- RbHIF7 (P-1), (001) surface plane: ML-r²SCAN surface energy σ 0.1 J/m^2